Output of a DFT surrogate for real and hypothetical materials (not calculations)

hexagonal TiSe(10-10)/cubic BP(100) | ML-r2SCAN+rVV10 with HSE06 band edges (remark: this method failed a lab check) | Ec − EF at the interface: 1.23 eV
Cu2In2Se3S in C2, no. 5, chlorine incorporated on the sulfur sublattice, under the most favorable growth conditions for the defect | ML-r2SCAN with HSE06 band edges (remark: further charges may be stable) | E_form (EF at midgap): 0.46 eV
monoclinic SrBi2O4(100)/monoclinic SrBi2O4(100) heterojunction, fit 2 | ML-r2SCAN+rVV10 with HSE06 band edges | ΔEv (film relative to the substrate): 0.05 eV
a-P0.49Si0.43Al0.08Ox | ML-r2SCAN with HSE06's shift (remark: a learned potential made the glass; this method failed a lab check) | predicted Tauc bandgap Eg: 7.63 eV
CoAl2O4 in Fd-3m, Co migration by the vacancy mechanism, charge: 3, path: the easiest | ML-r2SCAN on a learned potential's paths | activation energy for migration: 1.06 eV
BaAu2Sb2 in I4/mmm, (101) surface | ML-r2SCAN+rVV10 | work function: 3.66 eV
tetragonal In(001)/cubic SrSe(100) interface | ML-r2SCAN+rVV10 (remark: this method failed a lab check) | ideal work of separation (W_sep): 0.52 J m-2
LaYMgO4(101) slab in P4/nmm, no. 129 | ML-r2SCAN | specific surface energy: 1.03 J m-2